According to ML-r2SCAN with HSE06 band edges, the Sc$_3$In/6H-SiC (0001) contact (remark: this method failed a lab check) has a Schottky barrier to the conduction band of 0.88 eV. At the ML-DFT-r2SCAN level, Li$_2$CuCl$_3$ (Imm2) shows a r2SCAN electronic dielectric constant of 2.95.